| Formula | Space group | Theory | Remark | Result |
|---|---|---|---|---|
| Ag4In | P-421c | ML-r2SCAN | - | average linear thermal expansivity at T = 300 K 22.4 ppm/°C |
| amorphous SmTaO4 on a MoS2 monolayer substrate | - | ML-r2SCAN with hybrid band edges | a learned potential made the glass; this method failed a lab check; 4f levels left out | electron barrier height 2.38 eV |